ML-DFT-HSE06 gives In3Al3As2Se6 (P1) a predicted smallest direct band-gap energy Eg,dir of 1.96 eV.